1. lanthanum ruthenium silicide La2RuSi in Amm2, No. 38: ML-DFT (PBEsol) density 7.04 g/cm³
2. NbMoB in Cmcm: ML-r2SCAN meta-GGA density 8.61 g/cm³
3. zirconium niobium aluminum carbide ZrNb3Al2C2 in Cm, No. 8: ML-r2SCAN meta-GGA density 6.20 g/cm³
4. Er4ZnAl3 intermetallic in R3m, No. 160: ML-r2SCAN+rVV10 density 7.48 g/cm³
5. Cu5Pd5PtAu intermetallic in P4/mmm, No. 123: ML-DFT-LDA density 12.9 g/cm³
6. P2BiSb in P-4m2, No. 115: ML-r2SCAN+rVV10 density 6.27 g/cm³
7. La8CSe3S4 in R-3m, No. 166: ML-r2SCAN meta-GGA density 5.92 g/cm³
8. Pt7Mg2 in P-31m: ML-r2SCAN meta-GGA density 17.0 g/cm³
9. Li2Pd3Zn3 in Pmmm: ML-r2SCAN meta-GGA density 8.14 g/cm³
10. La8Al4Ga4Pd intermetallic in P4/mmm, No. 123: ML-r2SCAN meta-GGA density 5.92 g/cm³
11. Cu2MgGeSe4 in I-42m, No. 121: ML-HSEsol density 5.02 g/cm³
12. Ta3Ga6GeMo26 in Cm: ML-r2SCAN meta-GGA density 10.6 g/cm³
13. strontium rhenium sulfide Sr2Re6S11 in R-3c, No. 167: ML-r2SCAN meta-GGA density 6.97 g/cm³
14. Ag2Ti2O7 in C2/c: ML-r2SCAN+U density 4.67 g/cm³
15. Cu3PtIn2N6 in R-3m: ML-r2SCAN+rVV10 density 8.25 g/cm³
16. manganese yttrium selenide MnY4Se7 in P42/nmc, No. 137: ML-r2SCAN meta-GGA density 5.42 g/cm³